Machine-learning estimates, not calculations

Crystal  Space group  Case  Theory  Remark  Result
α-Al2O3  -  one B atom in place of a host Al atom and interstitial K side by side  ML-predicted HSE06  -  charge-conserving binding energy for B_Al(-2) + K_i(-1) → B_Al–K_i(-3) 1.73 eV
InP  -  Ge interstitial in the 0 charge state, zinc-blende  ML-estimated HSE06  -  migration barrier 0.89 eV
HfSiO4  I41/amd  complex of interstitial C and the O-on-Hf substitution at nearest-neighbour separation  estimated HSE06  -  binding energy (attraction positive) for O_Hf(0) + C_i(+3) → O_Hf–C_i(+3) 5.11 eV
rhombohedral LaAlO3  -  nearest-neighbour configuration of the Al_O substitutional defect and Mo occupying one Al site  ML-HSE06  -  binding energy associated with Al_O(+3) + Mo_Al(+2) → Al_O–Mo_Al(+5) -0.34 eV
alpha-quartz SiO2  P3221  complex of F substituting for O and Zn substituting for Si  ML-estimated HSE06  -  E_B (neutral) 6.48 eV
fluorite CeO2  -  Se_O-N_i complex  ML-estimated HSE06  -  binding energy (positive if they attract) (Se_O(+2) + N_i(+3) → Se_O–N_i(+5)) 0.09 eV
cubic diamond (C)  -  Ga on C's site next to N on C's site  ML-predicted HSE06  -  binding energy of the pair in charge state -2 1.02 eV
diamond-cubic Ge  Fd-3m  Si on the Ge sublattice as a nearest neighbour of one Ni atom in place of a host Ge atom  surrogate HSE06  shallow levels aren't counted  0/-2 ionization level above the VBM 0.41 eV
bixbyite In2O3  -  substitutional Ta on the In site immediately neighbouring F occupying one O site  ML-predicted HSE06  -  Fermi-level-dependent binding energy at mid-gap -0.84 eV
β-Si3N4  -  vacant N site in the first coordination shell of the La-on-Si substitution  surrogate HSE06  -  binding energy for E_F pinned at mid-gap 3.31 eV
MgO  Fm-3m  +3 state of Y_int, rock-salt  surrogate r2SCAN  -  migration enthalpy 2.31 eV
monoclinic ZrO2  P21/c  Ca on Zr's site next to interstitial O  ML-predicted HSE06  -  binding energy for Ca_Zr(-2) + O_i(-2) → Ca_Zr–O_i(-4) -0.32 eV